Predictions of a model fitted to DFT for possibly hypothetical materials (not calculations)

[ML-r2SCAN] KNaPd₄F₁₀ in No. 14: phonon free energy Fph(1000 K) = -324 meV atom⁻¹